{"formula": "AlZr₃N₄", "sg": "Pm-3m, cubic", "xc": "ML-r2SCAN", "estimated energy gap [eV]": 0.00}
{"formula": "Zn₈B₁₂O₂₅", "sg": "P-43m, cubic", "xc": "ML-r²SCAN+rVV10", "electron effective mass [m_0]": 0.67}
{"formula": "YPt₅Sn", "sg": "Pnma, orthorhombic", "case": "(0 0 1) surface plane", "xc": "ML-RPBE", "O adsorption energy (RPBE) [eV]": 1.07}
{"formula": "orthorhombic CaZrO₃(010) on a tetragonal AgYTe₂(100) substrate, fit 2", "xc": "ML-r²SCAN+rVV10", "remark": "this method failed a lab check", "work of separation per unit area [J/m^2]": 0.71}
{"formula": "TlBaBr₃", "sg": "Cmcm, orthorhombic", "xc": "ML-r²SCAN+rVV10", "estimated energy gap [eV]": 3.92}
{"formula": "C₆H₆N₂O₅", "sg": "P-1, triclinic", "case": "V_O center, in the growth that favours it most", "xc": "ML-r²SCAN with HSE06 band edges", "remark": "further charges may be stable", "formation energy for EF in the middle of the band gap [eV]": 0.81}
{"formula": "Ge₃₁As₁₂", "sg": "R32, rhombohedral", "xc": "ML-r2SCAN", "formation energy per atom [eV atom⁻¹]": 0.03}
{"formula": "Cu₂Al", "sg": "I4/mmm, tetragonal", "xc": "ML-HSE06", "estimated energy gap [eV]": 0.00}